Estimates, from a fitted model

# ML-estimated thermal conductivity [W/(m K)]; ML-estimated Debye temperature θ_D [kelvin]
O$_{0.1}$S$_{0.9}$ is 1.65 190
CaCuSeO is 4.54 261
TaNd$_2$RbO$_6$ is 1.49 347
Sr4ErB3O10 is 1.56 409
Ca2.88Fe0.09Mn0.0297V0.0003Al2Si3O12 is 6.8 813
Si$_3$Ni$_5$ (No. 194) is 22.3 450
CeCd2BiSe4O7 is 1.23 248
SrS$_4$P$_{12}$ is 2.25 292
Nb$_2$Ca is 20.4 251
HfSiNi is 7.5 437
Fe$_2$NaF$_7$ is 3.38 395
Mg$_2$Sb$_{0.4}$Si$_{0.6}$ is 3.25 440
Zn0.94Co0.06O is 14.1 421
LaSbSe1.96S0.04O is 1.38 210
Mn3Cl2O2 is 2.68 312
CsPb2F5 is 0.61 171
Fe$_2$Na$_7$F$_{13}$ is 2.84 411
K$_3$Zn$_3$P$_9$PbS$_{28}$ is 0.99 216
Sr$_{0.9}$Sn$_{0.1}$S is 2.11 305
Ce$_4$SiSb$_2$ (No. 220) is 1.08 206
Pr$_{0.05}$La$_{3.95}$Co$_4$Bi is 1.15 184
Ga$_2$GeO$_5$ is 6.3 524
MgCu2GeSe4 is 2.13 256